Source of all values: a machine-learned model estimating the named method's output, not calculations or measurements. Some random noise has been added.

For a single Mg atom replacing Ge located at the Ge(110)/NbIr3 (relaxed from COD 1538111) boundary (remark: an idealized interface), ML-predicted r2SCAN gives the interface segregation energy as -2.2 eV.
Estimated binding energy (neutral pair relative to its separate neutral parts, positive if bound) for the O interstitial and Cr occupying one Si site side by side in Si (ML-predicted HSE06): 1.06 eV.
Modelling N-ended Ta2N(-12-11) (ε-Fe2N structure) coated with Sr(111), with an amount of B equivalent to 1.43 ML at the boundary (remark: not checked against measurements) with ML-predicted r2SCAN, one finds that the relaxed separation work is 3.1 J/m2.
If ML-predicted r2SCAN is used for Sn(100)/V-ended 211 MAX-type V2AlC(0001) with 5.2 atoms/nm² of Cr between film and substrate (remark: not checked against measurements), the resulting interfacial work of separation (both surfaces relaxed, impurity retained by the one that binds it more strongly) is 3.3 J/m2.
System: the Pd interstitial with interstitial Mn as its nearest neighbour in Si (Fd-3m); functional: ML-predicted HSE06; pair stabilization energy (energy saved by combining two neutral defects into a neutral complex): 1.2 eV.
The ML-predicted r2SCAN number for the work of separation of the Au(111)/TaSi2(11-21) (C40 structure) boundary decorated with 0.19 ML of B (remark: not checked against measurements) is 1.9 J/m2.
We consider the In-on-Si substitution at the boundary between Si(110) and a film of Cu (remark: an idealized interface), for which the ML-predicted r2SCAN segregation energy per atom (most stable interface position minus a position inside the semiconductor) is about -1.0 eV.
Our ML-predicted HSE06 estimate of the total association energy (energy released when the vacancy and all dopants come together, all species neutral) for the SbAl3V cluster in germanium is 3.61 eV.
What does ML-predicted HSE06 give for the binding energy (cost of moving the two defects far apart, all species neutral) of an extra vanadium atom between lattice sites with substitutional Zn on the Ga site as its nearest neighbour in zinc-blende GaSb? 1.5 eV.
[ML-predicted HSE06] The neutral-pair binding energy (positive when the pair is more stable than its separate neutral parts) for Sc occupying one Si site with N on the Si sublattice as its nearest neighbour in SiGe (F-43m) is 1.6 eV.
For the neutral binding energy (referenced to the two isolated neutral defects, positive if pairing is favoured) of a complex of interstitial Pd and the Na_i defect at nearest-neighbour separation in zinc-blende BAs, ML-predicted HSE06 yields 1.9 eV.
